Surrogate-model predictions

* B<sub>27</sub>-TiB(101)/tetragonal WB(001): ML-r2SCAN+rVV10 work of separation per unit area 4.55 J m-2
* hexagonal Nb<sub>3</sub>S<sub>4</sub>(10-10)/CsCl-type NdCd(100): ML-r2SCAN+rVV10 work of separation per unit area 2.25 J m-2
* rhombohedral NaLuS<sub>2</sub>(10-14)/spinel MgIn<sub>2</sub>S<sub>4</sub>(100): ML-r2SCAN+rVV10 work of separation per unit area 0.47 J m-2
* monoclinic Ni<sub>3</sub>Sn<sub>4</sub>(20-1)/hexagonal HfB<sub>2</sub>(10-11): ML-r2SCAN+rVV10 work of separation per unit area 2.66 J m-2
* orthorhombic OsP<sub>2</sub>(101)/tetragonal InGaAs<sub>2</sub>(100) [zincblende (110)]: ML-r2SCAN+rVV10 work of separation per unit area 1.49 J m-2
* orthorhombic GeSe(100)/orthorhombic YCuS<sub>2</sub>(001): ML-r2SCAN+rVV10 work of separation per unit area 0.42 J m-2
* Fm-3m Au(111) on P63/mmc Zr2InN(10-10): ML-r2SCAN+rVV10 work of separation per unit area 2.43 J m-2
* Ba(110) in contact with Zr-ended Zr<sub>2</sub>SnC(0001): ML-r2SCAN+rVV10 (remark: this method has passed no lab check, and failed one on pairs that react) interface separation energy 1.59 J m-2